ML estimates for known or invented materials (not calculations)

ML-r2SCAN+rVV10 predicts that a film of cubic NaF(100) on cubic Y₂C₃(100) (remark: this method failed a lab check) has a work of separation of 0.60 J m⁻². ML-r2SCAN+rVV10 with HSE06 band edges gives cubic Ir₃Ge₇(110) on top of cubic MgO(100), lattice match 2 (remark: this method failed a lab check) an n-type Schottky barrier height of 3.39 eV. ML-r2SCAN with HSE06's shift predicts that amorphous Si₀.₉₂Ca₀.₀₈O₀.₇₆₈N₀.₇₆₈ (remark: a learned potential made the glass; this method failed a lab check) has an estimated band gap energy by the Tauc method of 5.11 eV. ML-r2SCAN+rVV10 gives amorphous 49SiO₂-28.1HfO₂-18.8BaO-4.2Sc₂O₃ (mol%) (remark: a learned potential made the glass) a Young's modulus of 75 GPa. ML-r²SCAN predicts that Zr4Ga4Sn3Sb (Pmm2) has an estimated electronic band gap of 0.00 eV. ML-HSE gives FeNa₄Se₄ (I-42m) an estimated electronic band gap of 0.11 eV. ML-DD-RSH-CAM predicts that N vacancy in Ca2CN2 (I4/mmm) (remark: further charges may be stable) has an E(+/0) - E_VBM of 2.89 eV. ML-r²SCAN predicts that NiRh4Si (P21/m) has a formation energy from the elements of -0.30 eV atom⁻¹. an ML model of a dielectric-dependent hybrid with spin–orbit coupling gives the β-AlScO₃/β-Al₀.₇₅Ga₁.₂₅O₃ heterojunction grown on β-Ga₂O₃(010) (remark: this method failed a lab check) a conduction band discontinuity ΔEc (positive if higher in β-Al₀.₇₅Ga₁.₂₅O₃) of -1.05 eV. ML-r²SCAN predicts that H₃NiV (Cmcm) has a shear modulus of elasticity of 76 GPa. ML-HSE predicts that the point defect F_Te in AgInTe₂ (silver indium ditelluride) (Pna2₁) (remark: further charges may be stable) has an E(+/0) - E_VBM of 0.83 eV. ML-r2SCAN+rVV10 with HSE06 band edges predicts that Fm-3m Na2S(111) on I41/amd ZrSiO4(100) has a valence band discontinuity ΔEv (positive if higher in Na₂S) of 2.79 eV. ML-r2SCAN+rVV10 predicts that Ga₃P₄ (C2) has a CBM effective mass of 0.54 m_e. ML-GGA-PBEsol gives TiMn11Si9 (P42/nnm) a formation energy from the elements of -0.49 eV atom⁻¹. ML-r²SCAN gives Te solute in Ni at 750 K a GB segregation free energy of -0.92 eV. ML-r2SCAN+rVV10 gives amorphous 49.6La₂O₃-27.4Nb₂O₅-23TiO₂ (mol%) (remark: a learned potential made the glass) a mass density of 5.58 g cm⁻³. ML-r²SCAN predicts that amorphous SiO2/HfO2 with an oxide layer of 75% Na and 25% Lu (remark: a learned potential made the glass; this method failed a lab check; the HfO2 is largely crystalline) has a Vth change of -1.337 V. ML-r2SCAN+rVV10 predicts that ClRa₂Sb (R-3m) has a formation energy from the elements of -1.83 eV atom⁻¹. ML-r2SCAN+rVV10 with HSE06 band edges predicts that the point defect As_S in GeS₃Sn (P2₁/c) (in the growth that favours it most) (remark: further charges may be stable) has a defect formation energy with EF halfway between the VBM and CBM of 0.50 eV. ML-r²SCAN gives the (111) surface of MnCu2Te2Pd5 (C2/m) a specific surface energy of 0.82 J m⁻². ML-r2SCAN+rVV10 with HSE06 band edges gives CaF₂(110) (fluorite structure) covered by Cu(001) an n-type Schottky barrier height of 4.24 eV. ML-RPBE predicts that a SiW(111) slab (Cmcm) has a H adsorption energy (RPBE) of -0.27 eV. ML-r2SCAN+rVV10 gives Li₇SbTe₂ (Imm2) a lattice contribution to the thermal conductivity at 300 K (directional average, single isotope per element, r2SCAN + BTE) of 2.43 W m-1 K-1. ML-HSE predicts that a B₂BeO₄(-211) slab (P1) (from the bulk band edges) has an ionisation energy of 9.34 eV. ML-r²SCAN predicts that CuGa₂ on H-terminated diamond(001) has an interfacial energy of 0.91 J m⁻². ML-r2SCAN+rVV10 gives the (111) facet of VTe₂ (vanadium(IV) telluride) (C2/m) a vacuum work function of 5.05 eV. ML-r2SCAN+rVV10 with HSE06 band edges predicts that SnO₂(100) (rutile structure) covered by Mo(110) has an n-type Schottky barrier height of -0.50 eV. ML-BEEF-vdW, on RPBE's structures gives a FePPd₂PtSn₄(114) slab (P4/mmm) an E_ads(O) from BEEF-vdW of 0.18 eV. ML-r2SCAN with HSE06 band edges predicts that the point defect Se_P in ZnP₂ (zinc diphosphide) (P4₃2₁2) (in the growth that favours it most) (remark: further charges may be stable) has a defect formation energy with EF halfway between the VBM and CBM of 1.32 eV. ML-HSE gives amorphous Si9Ge17Se74 (remark: a learned potential made the glass) an estimated energy gap excluding band tails of 2.46 eV. ML-r²SCAN predicts that the neutral point defect V_K in AuK₃Se (Pnma) (K-rich) has an energy of formation of 2.39 eV. ML-r²SCAN gives a Cu₃GaGeMgO₆(100) slab (C2) an ionisation energy of 4.85 eV.